Approximate values: calculated results with some random noise added.

Note that the approximate r²SCAN migration barrier (within the (0 0 1) plane) for O migration by the interstitial mechanism in Co (P63/mmc, hcp) is 0.90 eV.
In this work, the migration barrier (along [0 0 1]) for diffusion of the C_O-V_O complex in polar orthorhombic HfO2 (#29, q = 0) at the approximate r²SCAN level is about 1.39 eV.
For a system consisting of Fe diffusing interstitially in gallium nitride GaN (q = +1, unpaired electrons: 3), the approximate r²SCAN migration barrier (within the (0 0 1) plane) is 1.44 eV.
As for Zr migration by the interstitial mechanism in WSe2 (P63/mmc, bulk 2H, charge +2, unpaired electrons: 2) (remark: r2SCAN's barrier changed by -0.15 eV from the smaller supercell to the larger, so it may not be converged in the cell's size), the migration barrier (within the (0 0 1) plane) with approximate r²SCAN comes out at about 1.4 eV.
Density functional theory with approximate r²SCAN puts the migration barrier (along [1 0 0]) for Br migration by the interstitial mechanism in HfO2 (Pca21, polar orthorhombic, charge +1) at about 0.88 eV.
